| crystal | symmetry | theory | VLT (10 nm film) [%] |
|---|---|---|---|
| HfPdPtCu intermetallic | No. 119 | ML-r2SCAN meta-GGA | 19.5 |
| Cu1 Nb2 O2 Se4 | No. 12 | ML-r2SCAN+rVV10 | 43.3 |
| Si2Ni6SnGe3 | Pmn21 | ML-r2SCAN meta-GGA | 22.8 |
| La₂BaGa₃Al₄ intermetallic | No. 115 | ML-r2SCAN meta-GGA | 19.1 |
| Fe₃IrCu intermetallic | No. 59 | ML-r2SCAN meta-GGA | 19.6 |
| Zr6TiBi2 | P-62m | ML-r2SCAN meta-GGA | 24.3 |
| MgAu₃Ga intermetallic | No. 11 | ML-r2SCAN meta-GGA | 23.2 |
| Cr2Ni3Sn2 | P4/mnc | ML-r2SCAN meta-GGA | 26.6 |
| SrRuCu₄ intermetallic | No. 63 | ML-r2SCAN meta-GGA | 23.9 |
| Ag₃Ga₃Al₂ intermetallic | No. 2 | ML-r2SCAN meta-GGA | 14.4 |
| Ba₂Au₇Bi intermetallic | No. 115 | ML-r2SCAN meta-GGA | 35.9 |
| SrRuVB₂ (strontium ruthenium vanadium boride) | No. 22 | ML-r2SCAN meta-GGA | 32.9 |
| NiPt₄Mg intermetallic | No. 65 | ML-r2SCAN meta-GGA | 20.0 |
| Ac₃Os intermetallic | No. 38 | ML-r2SCAN meta-GGA | 24.8 |
| Rh₃CoZn₂ intermetallic | No. 123 | ML-r2SCAN meta-GGA | 19.1 |
| Ta3RhB4 | Pmmm | ML-r2SCAN meta-GGA | 20.4 |
| BaNiIr₂ intermetallic | No. 160 | ML-r2SCAN meta-GGA | 28.2 |
| Sc4Zn4Ni3Ir | P6222 | ML-r2SCAN meta-GGA | 23.1 |
| C2 Co2 La3 N3 | No. 123 | ML-r2SCAN meta-GGA | 38.3 |
| Ba2RhPt3In4 | P-4m2 | ML-r2SCAN meta-GGA | 33.4 |
| Ta₃Co₅B₂ (tantalum cobalt boride) | No. 63 | ML-r2SCAN meta-GGA | 16.3 |
| ZrCu4Zn2 | P42/mnm | ML-r2SCAN meta-GGA | 29.7 |
| Au5ZnAs | P4/mmm | ML-r2SCAN meta-GGA | 30.8 |
| Eu2BiO | P4/nmm | ML-r2SCAN meta-GGA | 54.4 |
| Au6 Cu2 Ga3 Pt1 Rh1 Zn2 | No. 5 | ML-r2SCAN meta-GGA | 27.6 |
| Gd₂Mn₃Ca₉P₇ (gadolinium manganese calcium phosphide) | No. 174 | ML-r2SCAN meta-GGA | 48.4 |
| Pd₂Sn intermetallic | No. 139 | ML-r2SCAN meta-GGA | 43.9 |
| Mg4Zr9ZnPt30Au8 | R-3m | ML-r2SCAN meta-GGA | 17.9 |
| ScIr3Ge7 | R-3c | ML-r2SCAN meta-GGA | 18.1 |
| TaCoCuRh intermetallic | No. 44 | ML-r2SCAN meta-GGA | 16.5 |
| Sc₅Ru₄Rh intermetallic | No. 123 | ML-r2SCAN meta-GGA | 36.9 |
| HfTiAs | I4/mmm | ML-r2SCAN meta-GGA | 25.5 |